Surrogate-model predictions

formula & method & remark & work of separation W_sep [J/m²] \\
\hline
P63/mmc Ru(10-11) on P6/mmm SrPd5(11-21) & estimated r2SCAN+rVV10 & - & 3.62 \\
Ta2Ni(110) on a BiNbO4(010) substrate & estimated r2SCAN+rVV10 & this method failed a lab check: work of separation & 3.04 \\
TaMoN(001) on a ZrSi(001) substrate & estimated r2SCAN+rVV10 & - & 1.77 \\
BaSnO3(100) on a Ca4Bi2O(001) substrate & estimated r2SCAN+rVV10 & - & 1.72 \\